Machine-learning estimates, not calculations

Task: estimate the surrogate r2SCAN+rVV10 result for CuAu(101) deposited on olivine-structured BeAl₂O₄(100) (remark: this method failed a lab check: a work of adhesion's change between two substrates).
Answer: work of separation 1.34 J/m²